Estimated by a model fitted to DFT

At the surrogate r2SCAN+rVV10 level, a ZrSi2-type HfGe2 (021)/hexagonal MnBi (10-10) stack shows an interfacial work of separation of 1.23 J/m^2.

At the surrogate r2SCAN+rVV10 level, an α2-Ti3Al (10-10)/tetragonal ZrSiSe (001) stack shows an interfacial work of separation of 1.91 J/m^2.

At the surrogate r2SCAN+rVV10 level, Pnma Nb2C(011) on P63/mmc NiAs(10-11) shows an interfacial work of separation of 2.89 J/m^2.

According to surrogate r2SCAN+rVV10, a B2 ErMg (110)/hexagonal Ta5N6 (0001) stack has an interfacial work of separation of 2.91 J/m^2.